Estimated by a model fitted to DFT

crystal; theory; remark; result
Pb(001) on LiAlO2(100) (γ-LiAlO2 structure); ML-r2SCAN+rVV10; this method failed a lab check: a work of adhesion's change between two substrates; work of separation (WoS) 0.32 J/m²
ZrS(001) [P4/nmm]/ThOS(001) [P4/nmm] interface; ML-r2SCAN+rVV10; this method failed a lab check: work of separation; work of interfacial separation 0.49 J/m²
P21/m TaS3(10-2) on F-43m InSb(100); ML-r2SCAN+rVV10; this method failed a lab check: work of separation; work of interfacial separation 0.39 J/m²
P63/mcm Ti5Si3(10-10) on Pnma Ni2Si(001); ML-r2SCAN+rVV10; -; work of interfacial separation 4.65 J/m²
Tm2O2S(0001) [P-3m1]/P(010) [Cmce] interface; ML-r2SCAN+rVV10; -; work of interfacial separation 0.54 J/m²
NbAs2(20-1) [C2/m]/Rb2Se(110) [Fm-3m] interface; ML-r2SCAN+rVV10; this method failed a lab check: work of separation; work of interfacial separation 0.62 J/m²
Pnma Ni2Si(100) on Fm-3m PbTe(100); ML-r2SCAN+rVV10; this method failed a lab check: work of separation; work of interfacial separation 1.66 J/m²
TbHg(100) [Pm-3m]/PtGe(001) [Pnma] interface; ML-r2SCAN+rVV10; -; work of interfacial separation 3.19 J/m²
Ti(10-11) [P6_3/mmc]/In(101) [I4/mmm] interface; ML-r2SCAN+rVV10; -; work of interfacial separation 2.84 J/m²
P-3m1 CaZn2P2(10-11) on I4/mmm La2O2Te(102); ML-r2SCAN+rVV10; -; work of interfacial separation 0.7 J/m²
Fm-3m Au(110) on Pm-3m Ti3AlC(110); ML-r2SCAN+rVV10; -; work of interfacial separation 5.08 J/m²
NbN(10-10) [P-6m2]/CoSi(100) [P2_13] interface; ML-r2SCAN+rVV10; -; work of interfacial separation 1.92 J/m²
Au(111) on MgF2(100) (rutile structure); ML-r2SCAN+rVV10; this method failed a lab check: a work of adhesion's change between two substrates; work of separation (WoS) 0.36 J/m²
MnAs(10-10) [P6_3/mmc]/Ti(10-10) [P6_3/mmc] interface; ML-r2SCAN+rVV10; -; work of interfacial separation 3.34 J/m²
HfRu(110) [Pm-3m]/V(110) [Im-3m] interface; ML-r2SCAN+rVV10; -; work of interfacial separation 4.71 J/m²
Zr(10-11) [P6_3/mmc]/BaMoO3(110) [Pm-3m] interface; ML-r2SCAN+rVV10; -; work of interfacial separation 3.12 J/m²